Properties predicted by machine learning for known or invented materials (not simulated directly)

ML-r2SCAN predicts that a W$_3$Bi/a-HfO$_2$ stack (remark: a learned potential made the glass; this method failed a lab check) has an effective gate work function φ$_m$,eff of 4.2 eV.

ML-r2SCAN gives a largely disordered BaW/a-HfSiO$_4$ stack (remark: a learned potential made the glass; this method failed a lab check) an effective gate work function φ$_m$,eff of 3.5 eV.

ML-r2SCAN gives Re3Mg on amorphous ZrO2 with 7 O/nm² between them (remark: a learned potential made the glass; this method failed a lab check) an effective gate work function φ$_m$,eff of 3.9 eV.

ML-r2SCAN gives a crystalline WZrC$_2$/a-ZrO$_2$ stack, with 7 O/nm² at the interface (remark: a learned potential made the glass; this method failed a lab check) an effective gate work function φ$_m$,eff of 3.9 eV.

ML-r2SCAN gives crystalline Hf3Zr on amorphous Al2O3 with 4.5 O/nm² between them (remark: a learned potential made the glass; this method failed a lab check) an effective gate work function φ$_m$,eff of 3.6 eV.

ML-r2SCAN predicts that Au3La on amorphous ZrO2 (remark: a learned potential made the glass; this method failed a lab check) has an effective gate work function φ$_m$,eff of 3.8 eV.

ML-r2SCAN predicts that a Rh$_3$Co/a-SiO$_2$ stack (remark: a learned potential made the glass; this method failed a lab check) has an effective gate work function φ$_m$,eff of 4.7 eV.

ML-r2SCAN predicts that a PtW/a-HfO$_2$ stack (remark: a learned potential made the glass; this method failed a lab check) has an effective gate work function φ$_m$,eff of 4.4 eV.